Surrogate-model predictions

* HfSiO4 in I41/amd, Ti on Hf's site next to Zn on Si's site: ML-predicted HSE06 energy released by the reaction Ti_Hf(0) + Zn_Si(+1) → Ti_Hf–Zn_Si(+1) 0.46 eV
* monoclinic HfO2, vacant Hf site next to one Be atom in place of a host Hf atom: ML-HSE06 binding energy associated with Be_Hf(-2) + v_Hf(-3) → Be_Hf–v_Hf(-5) 0.03 eV
* BN in F-43m, C at a site normally held by B in the first coordination shell of a single Nb atom replacing B: ML-HSE06 (remark: shallow levels aren't counted) E(-1/-2) − E_VBM 5.64 eV
* MgO in Fm-3m, Ca_Mg-Sb_Mg complex: ML-predicted HSE06 complex binding energy with E_F at the valence band's top -0.05 eV
* β-Ga2O3, complex of As replacing a Ga atom and interstitial N: surrogate HSE06 binding energy in the neutral charge state 0.92 eV
* wurtzite GaN, nearest-neighbor pair of a Zn_Ga substitution and Mn substituting for Ga: surrogate HSE06 binding energy, neutral complex from neutral partners 1.19 eV
* HfZrO4 in Pc, V_Hf defect with Y occupying one Hf site as its nearest neighbour, an ordered alloy: ML-predicted HSE06 pair binding energy at total charge 0 0.86 eV
* diamond (C), complex of gold on the carbon site and beryllium substituting for carbon: surrogate HSE06 equilibrium binding energy at the valence band's top 5.55 eV